Machine-learning estimates, not calculations

{"compound": "PtSn2(111)/TaSi2(10-11) stack", "method": "surrogate r2SCAN+rVV10", "ideal work of separation [J/m^2]": 1.84}
{"compound": "Zr5Ge3(10-10)/Ba3SnO(110) stack", "method": "surrogate r2SCAN+rVV10", "ideal work of separation [J/m^2]": 1.44}
{"compound": "Li2Te(111)/BeTe(100) stack", "method": "surrogate r2SCAN+rVV10", "ideal work of separation [J/m^2]": 0.5}
{"compound": "NiSi(111) covered by TiN(001)", "method": "surrogate r2SCAN+rVV10", "remark": "this method has passed no lab check, and failed one on pairs that react", "ideal work of separation [J/m^2]": 1.99}
{"compound": "K2PtCl4(001)/rhombohedral Ga2O3(10-11) stack", "method": "surrogate r2SCAN+rVV10", "ideal work of separation [J/m^2]": 0.42}
{"compound": "Bi(0001)/Ag3Sn(001) stack", "method": "surrogate r2SCAN+rVV10", "ideal work of separation [J/m^2]": 0.66}
{"compound": "I-4 Zr3Te(110) on F-43m InP(100)", "method": "surrogate r2SCAN+rVV10", "remark": "this method failed a lab check: work of separation", "ideal work of separation [J/m^2]": 3.74}
{"compound": "MoSi2(001)/AuBr(001) stack", "method": "surrogate r2SCAN+rVV10", "remark": "this method failed a lab check: work of separation", "ideal work of separation [J/m^2]": 0.53}
{"compound": "Nb2Se9(001)/NaInSe2(10-14) stack", "method": "surrogate r2SCAN+rVV10", "ideal work of separation [J/m^2]": 0.34}
{"compound": "Fm-3m ErSb(100) on P42/mnm MgF2(100)", "method": "surrogate r2SCAN+rVV10", "remark": "this method failed a lab check: work of separation", "ideal work of separation [J/m^2]": 0.51}
{"compound": "Pnnm Pd2B(110) on I4/mmm Ba2ZnN2(101)", "method": "surrogate r2SCAN+rVV10", "remark": "this method failed a lab check: work of separation", "ideal work of separation [J/m^2]": 1.95}
{"compound": "SiTe2(10-10)/TiGa3(112) stack", "method": "surrogate r2SCAN+rVV10", "ideal work of separation [J/m^2]": 1.1}